Rough figures, taken from calculations and perturbed at random

## C (Fd3̄m), substitutional O adjacent to substitutional Sn
approximate HSE06 hybrid DFT results
association energy for O_C′′ + Sn_C× ⇌ (O_C–Sn_C)′′ (> 0 is attractive): 5.17 eV

## wurtzite AlN (P6₃mc), Ca at the Al position adjacent to Ca at the Al position
approximate HSE06 hybrid DFT results
association energy for neutral defects (> 0 is attractive): 0.31 eV

## 4H-SiC, B at the C position adjacent to Cl at the C position
approximate HSE06 hybrid DFT results
association energy for B_C′ + Cl_C•• ⇌ (B_C–Cl_C)• (> 0 is attractive): 0.77 eV

## β-Ga₂O₃, F at the O position adjacent to Ge at the Ga position
approximate HSE06 hybrid DFT results
association energy for neutral defects (> 0 is attractive): 0.05 eV